Predictions of a model fitted to DFT for known or invented materials (not calculations).

When ZnSnO3 (zinc tin trioxide) in I222 is calculated with ML-hybrid DFT (HSE06), the high-frequency dielectric constant is 3.82.
We ran ML-r2SCAN+rVV10 and PBEsol+U on Cs4Mn3PPt2S12 in P21/c and found that its high-frequency dielectric constant is 5.77.
When Ga4O20Pb2SnTi4Zr in I4mm is calculated with ML-r2SCANh, the high-frequency dielectric constant is 4.83.
We ran ML-hybrid DFT (HSE06) on CuF4Na in P3121 and found that its high-frequency dielectric constant is 2.42.
When Al2Ba3P4 in C2/c is calculated with ML-DFT (r2SCAN), the ε∞ (r2SCAN) is 7.63.
We ran ML-r2SCAN+U and HSE06 on MnO6RuSn in P42nm and found that its high-frequency dielectric constant is 7.25.
We ran ML-DFT (r2SCAN) on O12Sr4W3Zr in Cm and found that its ε∞ (r2SCAN) is 6.77.
When F11NaPdZr2 in C2/m is calculated with ML-hybrid DFT (HSE06), the high-frequency dielectric constant is 2.23.
We ran ML-DFT (r2SCAN) on CaAg2P4O12 in P4/nbm and found that its high-frequency dielectric constant is 2.89.
When HLiO6P2 in C2/c is calculated with ML-DFT (r2SCAN), the ε∞ (r2SCAN) is 2.41.
When ordered Al0.25Ga0.75N in Cm is calculated with ML-DFT (r2SCAN), the high-frequency dielectric constant is 5.06.
We ran ML-DFT (r2SCAN) on AlAs4SbSi2 in P2/c and found that its ε∞ (r2SCAN) is 10.2.